Machine-learning estimates, not calculations

Within ML-r²SCAN+rVV10, NiGe(001)/ZrSe3(001) (remark: this method failed a lab check: work of separation) is found to have an ideal work of separation of 0.7 J m⁻².

Rb2HgO2(001)/tetragonal BaTiO3(100) was studied in ML-r²SCAN+rVV10, where its ideal work of separation equals 1.6 J m⁻².

MgH2(101)/ZnSiO3(100) was studied in ML-r²SCAN+rVV10, where its ideal work of separation equals 1.4 J m⁻².

Within ML-r²SCAN+rVV10, Ni3Sn4(100)/YB4(100) is found to have an ideal work of separation of 2.6 J m⁻².

WSe2(0001)/ScAl3C3(10-12) was studied in ML-r²SCAN+rVV10, where its ideal work of separation equals 0.7 J m⁻².

TiAl(101)/AgGaS2(110) was studied in ML-r²SCAN+rVV10 (remark: this method failed a lab check: work of separation), where its ideal work of separation equals 2.1 J m⁻².

Within ML-r²SCAN+rVV10, the Al(001)/OsB2(210) interface (remark: this method has passed no lab check, and failed one on pairs that react) is found to have an ideal work of separation of 2.7 J m⁻².

Within ML-r²SCAN+rVV10, hexagonal Co(0001)/hexagonal CdS(0001)B (remark: this method failed a lab check: work of separation) is found to have an ideal work of separation of 2.2 J m⁻².

Within ML-r²SCAN+rVV10, RuAl(110)/PbCl2(100) (remark: this method failed a lab check: work of separation) is found to have an ideal work of separation of 0.9 J m⁻².

TaAs2(10-1)/BeO(10-10) was studied in ML-r²SCAN+rVV10 (remark: this method failed a lab check: work of separation), where its ideal work of separation equals 0.4 J m⁻².

Co2Si(001)/YNi2(110) was studied in ML-r²SCAN+rVV10, where its ideal work of separation equals 4.6 J m⁻².

Within ML-r²SCAN+rVV10, LaCuO3(11-20)/SnO(001) (remark: this method failed a lab check: work of separation) is found to have an ideal work of separation of 1.2 J m⁻².

P4/mmm CuAu(001) on Pmmn RuB2(110) was studied in ML-r²SCAN+rVV10, where its ideal work of separation equals 3.5 J m⁻².

Within ML-r²SCAN+rVV10, Ni(001) on OsO2(110) (rutile structure) (remark: this method has passed no lab check, and failed one on pairs that react) is found to have an ideal work of separation of 2.8 J m⁻².

Within ML-r²SCAN+rVV10, LaRu2(111)/ScSi(010) is found to have an ideal work of separation of 2.2 J m⁻².

Within ML-r²SCAN+rVV10, CrO2(101)/YNi2(111) is found to have an ideal work of separation of 4.3 J m⁻².

Within ML-r²SCAN+rVV10, PdGe(011)/MgNb2O6(100) (remark: this method failed a lab check: work of separation) is found to have an ideal work of separation of 1 J m⁻².

LaRh(111)/YPd3(100) was studied in ML-r²SCAN+rVV10, where its ideal work of separation equals 3 J m⁻².

YB4(110)/α-W(110) was studied in ML-r²SCAN+rVV10, where its ideal work of separation equals 4.5 J m⁻².

NiSi2(111)/LaNi2(111) was studied in ML-r²SCAN+rVV10, where its ideal work of separation equals 2.9 J m⁻².

fcc Co(111)/Pd2Si(10-10) was studied in ML-r²SCAN+rVV10, where its ideal work of separation equals 3.6 J m⁻².

P-62m Pd2Si(11-21) on Imm2 Cu2SnTe3(121) was studied in ML-r²SCAN+rVV10, where its ideal work of separation equals 1.4 J m⁻².

YGe(111)/HoN(100) was studied in ML-r²SCAN+rVV10 (remark: this method failed a lab check: work of separation), where its ideal work of separation equals 1.3 J m⁻².

Within ML-r²SCAN+rVV10, Zr5Si3(0001)/ZrGe(001) is found to have an ideal work of separation of 3.1 J m⁻².